Q: What does ML-r2SCAN+U give for Sr2MnRhO6 (space group I4/m)?
A: The fractional change in magnetic moment per fractional change in volume is 0.50.

Task: estimate the ML-r2SCAN+U result for MnAlYO4 (space group Imma).
Answer: fractional change in magnetic moment per fractional change in volume 0.09

Task: estimate the ML-r2SCAN meta-GGA result for Sc4Mn3Ga2Ge7C5 (space group C2/m).
Answer: fractional change in magnetic moment per fractional change in volume 1.87

Q: What does ML-r2SCAN meta-GGA give for MnPt4CuSn2 (space group P4/mmm)?
A: The fractional change in magnetic moment per fractional change in volume is 0.36.

Q: What does ML-r2SCAN meta-GGA give for Ba2GdCr3O6 (space group P4/mmm)?
A: The fractional change in magnetic moment per fractional change in volume is 0.20.

Task: estimate the ML-r2SCAN+U result for K2Ba6Mn2Ru2O17 (space group P6_3/mmc).
Answer: fractional change in magnetic moment per fractional change in volume 0.20

Q: What does ML-r2SCAN meta-GGA give for MnIn3Ag2Se2S3 (space group I4/mmm)?
A: The fractional change in magnetic moment per fractional change in volume is 0.25.

Task: estimate the ML-r2SCAN+U result for KMnV2O7 (space group C2).
Answer: fractional change in magnetic moment per fractional change in volume 0.10

Q: What does ML-r2SCAN+U give for RhNi2IrO6 (space group P6_3/mmc)?
A: The fractional change in magnetic moment per fractional change in volume is 0.86.

Task: estimate the ML-r2SCAN+U result for Mn5CoSeO5F12 (space group P2_1/c).
Answer: fractional change in magnetic moment per fractional change in volume 0.07

Task: estimate the ML-r2SCAN+U result for FeNbO2F4 (space group P3m1).
Answer: fractional change in magnetic moment per fractional change in volume 0.00

Task: estimate the ML-r2SCAN+U result for K4Co3NiF12 (space group I4/mcm).
Answer: fractional change in magnetic moment per fractional change in volume 0.05

Q: What does ML-r2SCAN meta-GGA give for Y15Bi16NiO48 (space group P1)?
A: The fractional change in magnetic moment per fractional change in volume is 0.16.

Task: estimate the ML-r2SCAN meta-GGA result for Sc4TiCo5 (space group P4/mmm).
Answer: fractional change in magnetic moment per fractional change in volume 2.07

Q: What does ML-r2SCAN+U give for LaMnGeO5 (space group Pna2_1)?
A: The fractional change in magnetic moment per fractional change in volume is 0.18.

Q: What does ML-r2SCAN meta-GGA give for V4FeRh3 (space group Pmmm)?
A: The fractional change in magnetic moment per fractional change in volume is 3.11.

Task: estimate the ML-r2SCAN meta-GGA result for CrMoAs2 (space group R-3m).
Answer: fractional change in magnetic moment per fractional change in volume 1.05

Q: What does ML-r2SCAN+U give for ScTl3Ag2Mo2F12 (space group P1)?
A: The fractional change in magnetic moment per fractional change in volume is -0.01.

Q: What does ML-r2SCAN meta-GGA give for CoAu3 (space group P4/mmm)?
A: The fractional change in magnetic moment per fractional change in volume is 0.40.

Q: What does ML-r2SCAN meta-GGA give for YCrGa (space group C2/m)?
A: The fractional change in magnetic moment per fractional change in volume is 0.65.

Task: estimate the ML-r2SCAN+U result for CoSnGeO5 (space group P2/m).
Answer: fractional change in magnetic moment per fractional change in volume 0.02

Task: estimate the ML-r2SCAN+rVV10 result for Tl3FeS3 (space group Cmce).
Answer: fractional change in magnetic moment per fractional change in volume 0.14

Task: estimate the ML-r2SCAN+rVV10 result for Ba2Ir2Al (space group R-3m).
Answer: fractional change in magnetic moment per fractional change in volume -0.87

Q: What does ML-r2SCAN meta-GGA give for ScCo2CuBe (space group P4/mmm)?
A: The fractional change in magnetic moment per fractional change in volume is 2.19.